Surrogate-model predictions

Within ML-estimated r2SCAN+rVV10, trigonal TiTe₂ (0001)/tetragonal CuAl₂ (211) is found to have a work of separation of 0.8 J/m².

Within ML-estimated r2SCAN+rVV10, rhombohedral PdCoO₂ (011̄5)/body-centered tetragonal In (101) is found to have a work of separation of 2.6 J/m².

Within ML-estimated r2SCAN+rVV10, A15 Cr₃Si (100)/face-centered cubic Ni (100) is found to have a work of separation of 4.8 J/m².

hexagonal TiSe (101̄0)/cubic LaSn₃ (100) was studied in ML-estimated r2SCAN+rVV10, where its work of separation equals 1 J/m².